Values estimated by a neural network (not first-principles results)

[ML-HSE06 + SOC] ZnSSe (Se fraction 0.5625)/GaAsP (P fraction 0.0625) heterojunction, pseudomorphic on GaAs(001) (remark: this method failed a lab check): hole barrier from the first layer into the second = -1.0 eV
[ML-r²SCAN+rVV10] Tl₃₆HoSm₃Se₁₈S₆ (I4/m): mean electron effective mass = 0.3 electron masses
[ML-r2SCAN meta-GGA] amorphous Y59Zr27Co14 (remark: a learned potential made the glass; the modulus is about 15% above a fully relaxed glass's): Young's modulus = 44 GPa
[ML-r2SCAN meta-GGA] AuCs₃O₂ (P2₁/c), temp. 300 K: isotopically pure lattice thermal conductivity = 0.6 W/(m K)
[ML-r²SCAN+rVV10 with HSE06 band edges] single-layer GaS supported on Re(101̄0) (remark: this method failed a lab check): electron barrier = 0.9 eV
[ML-r2SCAN meta-GGA] a-Ge-S-Te-Se (26 at.% S, 20 at.% Te and 8 at.% Se, balance Ge) (remark: a learned potential made the glass): static dielectric constant = 20
[ML-r²SCAN with HSE06's shift] amorphous Hf66Lu19Zr15 oxide (remark: a learned potential made the glass; this method failed a lab check): predicted Tauc gap = 5.4 eV
[ML-r²SCAN+rVV10 with HSE06 band edges] Ru(0001) bonded to rock salt-type SrO(001): electron barrier = 2.5 eV